Estimates for ideal, clean interfaces

C2/m Nb2Se(100) on P63/m Nb3S4(10-10) by ML-r2SCAN+rVV10 -> interface separation energy 2.2 J/m2
hexagonal Hf5Si3 (10-10) on cubic KNiF3 (100) by ML-r2SCAN+rVV10 (remark: this method failed a lab check: work of separation) -> interface separation energy 1.5 J/m2
tetragonal Ba2Nb5O9 (001) on orthorhombic AuSn4 (010) by ML-r2SCAN+rVV10 -> interface separation energy 1 J/m2
δ-Ni2Si (100) on orthorhombic Gd3GaO6 (110) by ML-r2SCAN+rVV10 (remark: this method failed a lab check: work of separation) -> interface separation energy 1.4 J/m2
tetragonal PdHg (101) on trigonal MgBr2 (0001) by ML-r2SCAN+rVV10 (remark: this method failed a lab check: work of separation) -> interface separation energy 0.3 J/m2
C15 NdMg2 (100) on tetragonal SrNb4O6 (001) by ML-r2SCAN+rVV10 -> interface separation energy 2 J/m2
fcc Au (111) on cubic ZnSe (110) by ML-r2SCAN+rVV10 (remark: this method failed a lab check: work of separation) -> interface separation energy 0.7 J/m2
hexagonal MgTe (10-10) on cubic KCl (100) by ML-r2SCAN+rVV10 -> interface separation energy 0.3 J/m2
cubic TaIr3 (100) on orthorhombic AlInN2 (100) [wurtzite (11-20)] by ML-r2SCAN+rVV10 (remark: this method failed a lab check: work of separation) -> interface separation energy 4.5 J/m2
fluorite-type PrH2 (110) on β-ZrMo2O8 (001) by ML-r2SCAN+rVV10 (remark: this method failed a lab check: work of separation) -> interface separation energy 1.9 J/m2
cubic ScPt (111) on antifluorite Li2O (111) by ML-r2SCAN+rVV10 (remark: this method failed a lab check: work of separation) -> interface separation energy 1.1 J/m2
oP10-CrB4 (101) on tetragonal BaO2 (001) by ML-r2SCAN+rVV10 (remark: this method failed a lab check: work of separation) -> interface separation energy 3.9 J/m2
P6/mmm VB2(10-12) on P42/nmc HfO2(100) by ML-r2SCAN+rVV10 (remark: this method failed a lab check: work of separation) -> interface separation energy 2.1 J/m2
orthorhombic ScAlN2 (010) [wurtzite (10-10)] on monoclinic BiVO4 (110) by ML-r2SCAN+rVV10 -> interface separation energy 1.9 J/m2
zinc-blende ZnTe (100) on tetragonal BaCu2O2 (001) by ML-r2SCAN+rVV10 -> interface separation energy 1 J/m2
cubic Ca (111) on rhombohedral MoS2 (0001) by ML-r2SCAN+rVV10 (remark: this method failed a lab check: work of separation) -> interface separation energy 1.4 J/m2
monoclinic Ni3Sn4 (20-1) on cubic Ge (110) by ML-r2SCAN+rVV10 (remark: this method failed a lab check: work of separation) -> interface separation energy 1.9 J/m2
P6/mmm NbAu2(10-10) on Fm-3m Au(111) by ML-r2SCAN+rVV10 -> interface separation energy 3.8 J/m2
hexagonal Cr2AlC (10-10) on hexagonal Tc (10-11) by ML-r2SCAN+rVV10 -> interface separation energy 3.5 J/m2
hexagonal LaGa2 (10-12) on cubic YPd3 (100) by ML-r2SCAN+rVV10 -> interface separation energy 3 J/m2
P42/mnm IrO2(100) on P4/mmm NbIr(101) by ML-r2SCAN+rVV10 -> interface separation energy 4 J/m2
L10 MnPt (001) on hexagonal Ho (10-10) by ML-r2SCAN+rVV10 -> interface separation energy 3.5 J/m2
orthorhombic LaInO3 (001) on tetragonal CuInS2 (101) by ML-r2SCAN+rVV10 -> interface separation energy 1.3 J/m2
tetragonal ZrO2 (001) on cubic InP (100) by ML-r2SCAN+rVV10 -> interface separation energy 0.6 J/m2